compound, symmetry, system, method, remark, transition level above valence band (+1/0) [eV]
BaMg5Bi4, P-3m1, La on Ba's site, ML-hybrid DFT (HSE06), further charges may be stable, 0.60